Surrogate-model predictions

NdAlO₃ (0001) (R3̄c) deposited on GaF₃ (011̄2) (R3̄c); estimated r²SCAN+rVV10; work of separation 1.76 J/m²
RbLaS₂ (101̄4) (R3̄m) deposited on Sr₃Ti₂O₇ (001) (I4/mmm); estimated r²SCAN+rVV10; work of separation 0.63 J/m²
PaIr₃ (100) (Pm3̄m) deposited on KNiF₃ (100) (Pm3̄m); estimated r²SCAN+rVV10 (remark: this method failed a lab check: work of separation); work of separation 1.74 J/m²
InBi (001) (P4/nmm) deposited on VNi₃ (001) (I4/mmm); estimated r²SCAN+rVV10; work of separation 1.64 J/m²
Fm-3m PmPo(100) on P42/mnm IrO2(100); estimated r²SCAN+rVV10; work of separation 3.03 J/m²
Ce (111)/InTaO₄ (1̄11) (wolframite structure) stack; estimated r²SCAN+rVV10 (remark: this method failed a lab check: a work of adhesion's change between two substrates); work of separation 2.74 J/m²
Ge (100) (Fd3̄m) deposited on AgLaOS (001) (P4/nmm); estimated r²SCAN+rVV10; work of separation 2 J/m²
P6/mmm LaGa2(10-11) on Fd-3m LaPt2(100); estimated r²SCAN+rVV10; work of separation 2.41 J/m²